# Approximate values from a learned model for real and hypothetical materials

We ran ML-DFT (r2SCAN) on the neutral Nb vacancy in TaNb4Zn (P4/mmm) (niobium chemical potential at its upper limit) and found that its E_f is 2.5 eV.
When the neutral Al vacancy in Al2V3SiNi6 (Pmc21) (aluminum chemical potential at its upper limit) is calculated with ML-DFT (r2SCAN), the E_f is 2.7 eV.
We ran ML-DFT (r2SCAN) on the neutral Al vacancy in Ac2AlZr (P4/mmm) (aluminum chemical potential at its upper limit) and found that its E_f is 1.4 eV.
We ran ML-DFT (r2SCAN) on the neutral O vacancy in CsB7O10(OH)2 (C2/c) (oxygen chemical potential at its upper limit) and found that its E_f is 5.0 eV.
We ran ML-DFT (r2SCAN) on the neutral In vacancy in La6FeIn2 (I4/mmm) (indium chemical potential at its upper limit) and found that its E_f is 2.0 eV.
We ran ML-DFT (r2SCAN) on the neutral O vacancy in HfO(C2O4) (I-4m2) (oxygen chemical potential at its upper limit) and found that its E_f is 4.3 eV.
We ran ML-r2SCAN+rVV10 on a neutral La vacancy in La2Nd2H (P4/mmm) (La-rich) and found that its E_f is 1.7 eV.
We ran ML-r2SCAN+rVV10 on the neutral S vacancy in Cu2CdS3 (Cc) (sulfur chemical potential at its upper limit) and found that its E_f is 1.3 eV.
When a neutral Cu vacancy in Cu3VTe3Se (R3m) (Cu-rich) is calculated with ML-r2SCAN+rVV10, the E_f is 0.7 eV.
We ran ML-r2SCAN+U on the neutral Bi vacancy in BiGa3O6 (Pbcm) (bismuth chemical potential at its upper limit) and found that its E_f is 6.7 eV.
We ran ML-DFT (r2SCAN) on the neutral Ga vacancy in ZrCuGa (Pnma) (gallium chemical potential at its upper limit) and found that its E_f is 2.9 eV.
When a neutral Bi vacancy in Bi3MnSe6 (P21/m) (Bi-rich) is calculated with ML-r2SCAN+rVV10, the E_f is 1.8 eV.
When the neutral O vacancy in Ni2As2O7 (C2/m) (oxygen chemical potential at its upper limit) is calculated with ML-DFT (r2SCAN), the E_f is 2.0 eV.
When the neutral Rb vacancy in RbTaW2Se6 (P-62m) (rubidium chemical potential at its upper limit) is calculated with ML-r2SCAN+rVV10, the E_f is 2.3 eV.
We ran ML-DFT (r2SCAN) on the neutral S vacancy in Li7Al7Bi7SbS23 (P-1) (sulfur chemical potential at its upper limit) and found that its E_f is 2.5 eV.
When the neutral O vacancy in FeIrO4 (P2/c) (oxygen chemical potential at its upper limit) is calculated with ML-DFT (r2SCAN), the E_f is 2.8 eV.
We ran ML-r2SCAN+U on a neutral Sr vacancy in SrW4O9 (P4/n) (Sr-rich) and found that its E_f is 6.1 eV.
We ran ML-DFT (r2SCAN) on the neutral Ga vacancy in La2GaTe (Cmcm) (gallium chemical potential at its upper limit) and found that its E_f is 2.4 eV.
When the neutral Al vacancy in Ti8Al19Sn12B2Rh7 (P1) (aluminum chemical potential at its upper limit) is calculated with ML-DFT (r2SCAN), the E_f is 0.9 eV.
We ran ML-DFT (r2SCAN) on the neutral O vacancy in Li2Hf3O7 (P21/m) (oxygen chemical potential at its upper limit) and found that its E_f is 6.6 eV.
We ran ML-r2SCAN+rVV10 on the neutral In vacancy in InGaSe2 (R3m) (indium chemical potential at its upper limit) and found that its E_f is 2.2 eV.
When the neutral La vacancy in LaAl2 (P6/mmm) (lanthanum chemical potential at its upper limit) is calculated with ML-DFT (r2SCAN), the E_f is 4.1 eV.
When the neutral P vacancy in Y3HfP4 (Cmmm) (phosphorus chemical potential at its upper limit) is calculated with ML-DFT (r2SCAN), the E_f is 3.9 eV.
We ran ML-DFT (r2SCAN) on a neutral Ca vacancy in Ca4GdO(AuO3)3 (Cm) (Ca-rich) and found that its E_f is 8.7 eV.